Estimated by a model fitted to DFT

estimated r2SCAN+rVV10 gives the Fe$_{3}$O$_{4}$(111)/Ca(111) interface a work of separation W$_{sep}$ of 2.91 J/m².
estimated r2SCAN+rVV10 gives the ZrB$_{2}$(11$\bar{2}$0)/HfSiS(001) interface a work of separation W$_{sep}$ of 1.36 J/m².
estimated r2SCAN+rVV10 predicts that the Ag(110)/Pb$_{3}$O$_{4}$(110) interface (remark: this method failed a lab check: work of separation) has a work of separation W$_{sep}$ of 0.89 J/m².
estimated r2SCAN+rVV10 predicts that Pbam Ru5Si3(010) on Im-3m Fe(110) has a work of separation W$_{sep}$ of 4.31 J/m².
estimated r2SCAN+rVV10 predicts that Fd-3m C(111) on Fm-3m Na2S(110) has a work of separation W$_{sep}$ of 1.01 J/m².
estimated r2SCAN+rVV10 gives the La$_{4}$Ti$_{3}$O$_{12}$(01$\bar{1}$2)/rhombohedral InSe(0001) interface a work of separation W$_{sep}$ of 0.35 J/m².
estimated r2SCAN+rVV10 gives the CoPt(100)/YbHg(110) interface a work of separation W$_{sep}$ of 3.54 J/m².
estimated r2SCAN+rVV10 gives the LaCuOS(102)/GaAs(100) interface a work of separation W$_{sep}$ of 0.98 J/m².
estimated r2SCAN+rVV10 gives the BaAgSb(10$\bar{1}$2)/ZnSiN$_{2}$(100) interface a work of separation W$_{sep}$ of 1.41 J/m².
estimated r2SCAN+rVV10 gives the NbAu$_{2}$(10$\bar{1}$0)/PdCoO$_{2}$(01$\bar{1}$5) interface a work of separation W$_{sep}$ of 4.31 J/m².
estimated r2SCAN+rVV10 predicts that the SrCaSi(001)/KBrO$_{3}$(11$\bar{2}$0) interface has a work of separation W$_{sep}$ of 1.3 J/m².
estimated r2SCAN+rVV10 gives the tetragonal ZrO$_{2}$(100)/Rh$_{2}$S$_{3}$(001) interface a work of separation W$_{sep}$ of 0.83 J/m².
estimated r2SCAN+rVV10 gives the ZrB$_{12}$(110)/Cu(100) interface a work of separation W$_{sep}$ of 3.7 J/m².
estimated r2SCAN+rVV10 predicts that the Nb$_{2}$C(011)/Mg(10$\bar{1}$1) interface has a work of separation W$_{sep}$ of 2.4 J/m².
estimated r2SCAN+rVV10 predicts that the TmTl(111)/BaAg$_{2}$(011) interface has a work of separation W$_{sep}$ of 1.38 J/m².
estimated r2SCAN+rVV10 predicts that the W$_{2}$B(001)/Nb$_{2}$GaC(0001) interface has a work of separation W$_{sep}$ of 5.94 J/m².